Q: What does ML-r2SCAN+rVV10 with HSE06 band edges give for the Y(10-10)–monolayer arsenene interface (remark: this method failed a lab check)?
A: The electron injection barrier is 1.3 eV.

Q: What does ML-r2SCAN+rVV10 with HSE06 band edges give for the 1T-TaS2–monolayer SnO interface (remark: this method failed a lab check)?
A: The electron injection barrier is 2.8 eV.

Q: What does ML-r2SCAN+rVV10 with HSE06 band edges give for monolayer WSe2 on RuO2(110) (remark: this method failed a lab check)?
A: The electron injection barrier is 1.6 eV.

Q: What does ML-r2SCAN+rVV10 with HSE06 band edges give for the Sn(100)–monolayer phosphorene interface (remark: this method failed a lab check)?
A: The electron injection barrier is 0.4 eV.

Task: estimate the ML-r2SCAN+rVV10 with HSE06 band edges result for the 1T-TaSe2–monolayer α-In2Se3 (octahedral In down) interface (remark: this method failed a lab check).
Answer: electron injection barrier -0.1 eV

Task: estimate the ML-r2SCAN+rVV10 with HSE06 band edges result for the NbS2–monolayer SnO interface (remark: this method failed a lab check).
Answer: electron injection barrier 3.2 eV

Task: estimate the ML-r2SCAN+rVV10 with HSE06 band edges result for the Sn(100)–monolayer GeSe interface (remark: this method failed a lab check).
Answer: electron injection barrier 0.9 eV

Task: estimate the ML-r2SCAN+rVV10 with HSE06 band edges result for the Ti(10-11)–monolayer ZrNCl interface (remark: this method failed a lab check).
Answer: electron injection barrier -0.3 eV

Task: estimate the ML-r2SCAN+rVV10 with HSE06 band edges result for the Tl(10-10)–monolayer WSSe (Se side down) interface (remark: this method failed a lab check).
Answer: electron injection barrier 0.6 eV

Q: What does ML-r2SCAN+rVV10 with HSE06 band edges give for monolayer HfSe2 on VTe2 (remark: this method failed a lab check)?
A: The electron injection barrier is 0.3 eV.

Q: What does ML-r2SCAN+rVV10 with HSE06 band edges give for the Au(110)–monolayer PtTe2 interface (remark: this method failed a lab check)?
A: The electron injection barrier is 0.7 eV.

Task: estimate the ML-r2SCAN+rVV10 with HSE06 band edges result for the Os(10-10)–monolayer WSSe (Se side down) interface (remark: this method failed a lab check).
Answer: electron injection barrier 1.0 eV

Task: estimate the ML-r2SCAN+rVV10 with HSE06 band edges result for the ZrC(100)–monolayer MoSSe (S side down) interface (remark: this method failed a lab check).
Answer: electron injection barrier 0.1 eV

Q: What does ML-r2SCAN+rVV10 with HSE06 band edges give for monolayer SnSe2 on IrO2(110) (remark: this method failed a lab check)?
A: The electron injection barrier is 0.5 eV.

Q: What does ML-r2SCAN+rVV10 with HSE06 band edges give for monolayer WSSe (Se side down) on Rh(111) (remark: this method failed a lab check)?
A: The electron injection barrier is 1.1 eV.

Task: estimate the ML-r2SCAN+rVV10 with HSE06 band edges result for the Mo(110)–monolayer MoSSe (Se side down) interface (remark: this method failed a lab check).
Answer: electron injection barrier 0.9 eV

Task: estimate the ML-r2SCAN+rVV10 with HSE06 band edges result for the VN(100)–monolayer WS2 interface (remark: this method failed a lab check).
Answer: electron injection barrier 0.3 eV

Q: What does ML-r2SCAN+rVV10 with HSE06 band edges give for the CoSi2(111)–monolayer MoS2 interface (remark: this method failed a lab check)?
A: The electron injection barrier is 1.0 eV.

Task: estimate the ML-r2SCAN+rVV10 with HSE06 band edges result for the TaN(100)–monolayer α-In2Se3 (tetrahedral In down) interface (remark: this method failed a lab check).
Answer: electron injection barrier 0.2 eV

Task: estimate the ML-r2SCAN+rVV10 with HSE06 band edges result for the Cr(110)–monolayer SnO interface (remark: this method failed a lab check).
Answer: electron injection barrier 1.7 eV

Q: What does ML-r2SCAN+rVV10 with HSE06 band edges give for the Cu3Au(111)–monolayer Sb2Te3 interface (remark: this method failed a lab check)?
A: The electron injection barrier is -0.3 eV.

Q: What does ML-r2SCAN+rVV10 with HSE06 band edges give for monolayer WSSe (Se side down) on HfSiS (remark: this method failed a lab check)?
A: The electron injection barrier is 1.5 eV.

Task: estimate the ML-r2SCAN+rVV10 with HSE06 band edges result for the Ti2CCl2–monolayer WSSe (S side down) interface (remark: this method failed a lab check).
Answer: electron injection barrier 0.7 eV

Task: estimate the ML-r2SCAN+rVV10 with HSE06 band edges result for the Pd(111)–monolayer BiOCl interface (remark: this method failed a lab check).
Answer: electron injection barrier 0.1 eV

Task: estimate the ML-r2SCAN+rVV10 with HSE06 band edges result for the Pd(110)–monolayer MoTe2 interface (remark: this method failed a lab check).
Answer: electron injection barrier 0.9 eV

Q: What does ML-r2SCAN+rVV10 with HSE06 band edges give for the Y(10-10)–monolayer PtTe2 interface (remark: this method failed a lab check)?
A: The electron injection barrier is 1.2 eV.

Task: estimate the ML-r2SCAN+rVV10 with HSE06 band edges result for the PtTe–monolayer PdS2 interface (remark: this method failed a lab check).
Answer: electron injection barrier 0.8 eV

Q: What does ML-r2SCAN+rVV10 with HSE06 band edges give for the NiAl(110)–monolayer SnO interface (remark: this method failed a lab check)?
A: The electron injection barrier is 1.4 eV.

Task: estimate the ML-r2SCAN+rVV10 with HSE06 band edges result for monolayer BiOI on WSi2(110) (remark: this method failed a lab check).
Answer: electron injection barrier -0.6 eV

Task: estimate the ML-r2SCAN+rVV10 with HSE06 band edges result for the Sn(101)–monolayer WSi2N4 interface (remark: this method failed a lab check).
Answer: electron injection barrier 1.1 eV

Q: What does ML-r2SCAN+rVV10 with HSE06 band edges give for the Pd(111)–monolayer SnS interface (remark: this method failed a lab check)?
A: The electron injection barrier is 0.9 eV.

Task: estimate the ML-r2SCAN+rVV10 with HSE06 band edges result for monolayer MoS2 on As(01-12) (remark: this method failed a lab check).
Answer: electron injection barrier 0.4 eV